Properties predicted by machine learning for real and hypothetical materials (not calculations):

Within ML-HSE06 + SOC, the Cd0.5Zn0.5Se/In0.3125Al0.375Ga0.3125As0.6875Sb0.3125 interface, strained to InP (110) (remark: this method failed a lab check) is found to have an Ev(first layer) - Ev(second layer) of -1.13 eV.
Within ML-HSE06 + SOC, the Al0.5Ga0.5As0.3125Sb0.6875/GaP0.375As0.625 interface, strained to InP (001) (remark: this method failed a lab check) is found to have an Ev(first layer) - Ev(second layer) of 0.28 eV.
Within ML-HSE06 + SOC, the GaSb0.125As0.875/Hg0.1875Zn0.375Mg0.4375S0.4375Se0.5625 interface, strained to GaAs (001) (remark: this method failed a lab check) is found to have an Ev(first layer) - Ev(second layer) of 1.44 eV.
Al0.125Ga0.875N/In0.125Al0.1875Ga0.6875N on In0.375Al0.625N(0001) was studied in ML-HSE06 + SOC (remark: this method failed a lab check), where its Ev(first layer) - Ev(second layer) equals 0.02 eV.